These calculated values have been blurred a little, so none is exact.

The table lists the approximate DFT (r2SCAN) migration energy along [0 1 0] for diffusion of O-site N via O vacancies in anatase TiO₂ (+1 charge state) (remark: The lowest form's or the saddle's largest moves, in the smaller cell and then in HSE06, add up to over 0.8 Å, so HSE06's value is less sure) as about 1.56 eV.
The approximate r2SCAN+rVV10 with HSE06 band edges hole barrier height for hexagonal BN(0001) with a tetragonal RuO₂(110) overlayer (remark: this method failed a lab check: a barrier's change between two metals on one substrate) is 1.4 eV.
Property: valence band discontinuity ΔE_v (positive if higher in PtSe₂); system: PdSe2 on PtSe2 (remark: this method failed a lab check: barrier for holes); approximate r2SCAN+rVV10 with HSE06 band edges value: 0.34 eV.
Applied to P4/nmm SmSF(001) on R-3m CuRhO2(01-12) (remark: 4f levels left out), approximate r2SCAN+rVV10 with HSE06 band edges gives the valence band discontinuity ΔE_v (positive if higher in SmSF) as about -1.1 eV.
Next is N replacing As or P at the interface of In₀.₅Ga₀.₅P grown on GaAs(001) (0.78×10¹⁴ per cm²), where approximate DFT (r2SCAN) puts the change in the band discontinuities ΔE_v and ΔE_c (In₀.₅Ga₀.₅P minus GaAs) at -0.01 eV.
According to approximate DFT (r2SCAN), the energy barrier for migration within the (0 0 1) plane for Ni migration by the interstitial mechanism in GaN (P63mc, wurtzite, charge +2, unpaired electrons: 2) equals 1.66 eV.
